Ag$_{2}$K$_{3}$O$_{8}$ (P4bm) was studied in ML-HSE06 hybrid DFT, where its electronic permittivity equals 3.5.
One silver and one gallium atom with their lattice sites swapped in La$_{3}$Ag$_{3}$Ga$_{8}$ (Immm) (charge: 0) was studied in ML-r2SCAN meta-GGA, where its energy to exchange two nearby atoms equals 0.1 eV.